These calculated values have been blurred a little, so none is exact

β-Ga2O3, Hf replacing a Ga atom next to substitutional Li on the Ga sublattice
functional: approximate HSE06
position of the +2/+1 level above the VBM: 0.63 eV

bulk hexagonal BN, Mn atom at an interstitial site [0], unpaired electrons: 3
functional: approximate HSE06
migration energy (within the (0 0 1) plane): 1.01 eV

4H-SiC, Ge_Si-Ti_Si complex
functional: approximate HSE06
neutral complex dissociation energy: -0.39 eV

alpha-quartz SiO2, 1NN complex of one Ga atom in place of a host Si atom with substitutional Ga on the Si site
functional: approximate HSE06
remark: the host may rearrange around Ga_Si–Ga_Si(+1)
binding energy (positive if they attract) (Ga_Si(0) + Ga_Si(+1) → Ga_Si–Ga_Si(+1)): 1.03 eV

C in Fd-3m, N_C-H_i pair
functional: approximate HSE06
charge-neutral pair binding energy: 3.81 eV

ferroelectric orthorhombic HfO2, nearest-neighbour pair of substitutional Zr on the Hf site and Mg occupying one Hf site
functional: approximate HSE06
remark: the host may rearrange around Mg_Hf–Zr_Hf(+1); the host may rearrange around Mg_Hf(+1)
binding energy (positive if they attract) (Mg_Hf(+1) + Zr_Hf(0) → Mg_Hf–Zr_Hf(+1)): 0.51 eV

zinc-blende GaAs, nearest-neighbour pair of substitutional Se on the As site and substitutional Be on the Ga site
functional: approximate HSE06
pair binding energy at total charge 0: 0.64 eV

α-Al2O3, C on Al's site next to Ti on Al's site
functional: approximate HSE06
remark: C_Al–Ti_Al(-1) has rearranged away from the named sites
pair binding energy at total charge -1: 1.28 eV

wurtzite AlN, Zr at a site normally held by Al as a nearest neighbour of a vacancy left by a missing N atom
functional: approximate HSE06
transition level above valence band (0/-1): 3.85 eV

Hf0.5Zr0.5O2 in hafnia's polar orthorhombic form, with Hf and Zr in alternate (001) planes, La in place of one Zr atom next to Sr on the Hf site
functional: approximate HSE06
ε(-1/-3) above the valence band maximum: 1.72 eV